MgTe (Fm-3m), (100) surface
functional: ML-DFT (r2SCAN)
ionization potential (IP): 5.1 eV

hexagonal Cu₂HfO₃ (P6₃/mcm), (11-20) surface
functional: ML-DFT (r2SCAN)
ionization potential (IP): 4.9 eV

Dy2TaNbO8 (P2/c), (010) surface
functional: ML-DFT (r2SCAN)
remark: 4f levels left out
ionization potential (IP): 7.7 eV

tetragonal CdZnSe₂ (P-4m2), (112) surface
functional: ML-r²SCAN+rVV10
ionization potential (IP): 5.9 eV

tetragonal K₅Na(S₂O₆)₂Cl₂ (P4/mnc), (310) surface
functional: ML-DFT (r2SCAN)
ionization potential (IP): 6.0 eV

rhombohedral LaCr₃(BO₃)₄ (R32), (11-23) surface
functional: ML-r²SCAN+U
ionization potential (IP): 5.5 eV

monoclinic Mg₂SnO₄ (C2/c), (20-1) surface
functional: ML-DFT (r2SCAN)
ionization potential (IP): 6.0 eV

triclinic Cs₂Na₂HfO₄ (P-1), (101) surface
functional: ML-DFT (r2SCAN)
ionization potential (IP): 3.3 eV

YTe13Os3RhW6 (F-43m), (110) surface
functional: ML-DFT (r2SCAN)
ionization potential (IP): 4.6 eV

monoclinic LiCdAlSb₂ (Pm), (101) surface
functional: ML-DFT (r2SCAN)
ionization potential (IP): 4.3 eV

Zn3SeTe2 (P3m1), (11-20) surface
functional: ML-r²SCAN+rVV10
ionization potential (IP): 5.5 eV

rhombohedral HgZnSSe (R3m), (01-12) surface
functional: ML-r²SCAN+rVV10
ionization potential (IP): 5.8 eV